Machine-learning estimates.

We ran ML-hybrid DFT (HSE06) on RbU2TcC2Cl8 (space group Immm) and found that its estimated band gap is 2.12 eV.
When LuRbS4 (space group P4/nbm, no. 125) is calculated with ML-hybrid DFT (HSE06), the estimated band gap is 2.00 eV.